K7RbU4O16 (I4/mmm, no. 139) by ML-r²SCAN+rVV10 -> K0 68 GPa
amorphous FeH (atomic ratio Fe:H = 77:23, 2.670 g/cc) by ML-r²SCAN+rVV10 (remark: a learned potential made the glass) -> ΔEf 0.32 eV per atom
interface of LaAlxIn1−xO3 (x = 0.25) with YInO3, pseudomorphic on LaScO3(001) by an ML model of a dielectric-dependent hybrid with spin–orbit coupling (remark: this method failed a lab check) -> valence band step from YInO3 to LaAl0.25In0.75O3 0.08 eV
Ni(111)/Nb2O5(100) by ML-r²SCAN+rVV10 with HSE06 band edges -> n-type Schottky barrier height 0.52 eV
HfPdGa (P6_3/mmc, no. 194), (0001) facet by ML-DFT-r2SCAN -> vacuum work function 3.36 eV
Mo(110)/N-terminated ε-TaN-type TaN(11−21) by ML-r²SCAN+rVV10 (remark: this method failed a lab check) -> work of separation 3.92 J/m2
cubic HfO2(111) with a Tc(0001) overlayer by ML-r²SCAN+rVV10 with HSE06 band edges (remark: this method failed a lab check) -> n-type Schottky barrier height 1.81 eV
Hf7ZrO16 (P-1), Nb on Hf's site by ML-r²SCAN with HSE06 band edges (remark: further charges may be stable) -> E(+1/0) - E_VBM 3.64 eV
InGaAs2 (P-4m2), neutral Ga vacancy, Ga-rich by ML-r²SCAN+rVV10 -> formation energy 3.50 eV
yttrium scandate (YScO3) (P6_3cm, no. 185), Hf substitutional on Sc by ML-r²SCAN with HSE06 band edges (remark: further charges may be stable) -> E(+1/0) - E_VBM 4.19 eV
amorphous SiO2/HfO2 with an oxide layer of 75% Dy and 25% Pr by ML-DFT-r2SCAN (remark: a learned potential made the glass; this method failed a lab check; the HfO2 is largely crystalline) -> ΔVT -0.449 V
Y4TiMn10BiB9 (I4mm), (100) surface by ML-BEEF-vdW, on RPBE's structures -> H adsorption energy (BEEF-vdW) -0.87 eV
germanium ditelluride (GeTe2) (Fdd2, no. 43) by ML-r²SCAN+rVV10 -> G-modulus 8.6 GPa
ML Bi2Te3 on a Rh(100) electrode by ML-r²SCAN+rVV10 -> work per unit area to rigidly separate the interface 3.07 J/m2
Ba2Be2HfO6 (C2/m, no. 12) by ML-DFT-r2SCAN -> me* 0.88 m0
Ca2Ge3O8 (C2/m, no. 12) by ML-r²SCANh -> static εr 10.3
TiTeSe homobilayer by ML-r²SCAN+rVV10 (remark: this method failed a lab check) -> work of separation 0.331 J/m2
CrTi4N5 (I4/mmm) by ML-DFT-r2SCAN -> K0 290 GPa
sodium ditellurite (Na2Te2O5) (P2_1/c, no. 14) by ML-DFT-r2SCAN -> estimated E_gap 3.43 eV
amorphous CoZrB (atomic ratio Co:Zr:B = 83:5:12) by ML-DFT-r2SCAN (remark: a learned potential made the glass) -> ΔEf 0.03 eV per atom
amorphous Si26.2Y4.4P3O66.4 by ML-r²SCAN+rVV10 (remark: a learned potential made the glass) -> modulus of elasticity in tension 66 GPa
InTiO3 (Pbca, no. 61) by ML-r²SCAN+U -> estimated E_gap 2.07 eV
La3AlGe (C2/m, no. 12) by ML-DFT-r2SCAN -> ΔHf -0.57 eV per atom
RhAuB (Pnma, no. 62) by ML-DFT-r2SCAN -> bulk resistivity at room temperature 18.2 μΩ·cm
Zn2BeWN4 (P2_1, no. 4), (001) facet by ML-DFT-r2SCAN -> IP 5.98 eV
Ti3SiC2–N-terminated diamond(001) interface by ML-r²SCAN with HSE06 band edges (remark: this method failed a lab check) -> n-type Schottky barrier height 3.53 eV
MnSn3SO7 (Pm, no. 6), vacant O site, under the most favorable growth conditions for the defect by ML-r²SCAN with HSE06 band edges (remark: further charges may be stable) -> formation energy with the Fermi level at midgap 0.93 eV
Li6Mg3Sn3Ru3O16 (P-1, no. 2) by ML-DFT-r2SCAN -> estimated E_gap 0.55 eV
Ti8TaV15O56 (R3, no. 146) by ML-DFT-r2SCAN (remark: without LO-TO splitting) -> highest-frequency Γ mode without LO–TO splitting 1066 1/cm
In0.1875Ga0.8125P/Ge on GaAs(110) by ML-HSE06 with spin–orbit coupling (remark: this method failed a lab check) -> conduction band step from In0.1875Ga0.8125P to Ge -0.24 eV
TaNb3In2C2 (P3m1, no. 156) by ML-r²SCAN+rVV10 -> ΔHf -0.52 eV per atom
MgB2GeN4 (P-421c) by ML-DFT-r2SCAN -> K0 240 GPa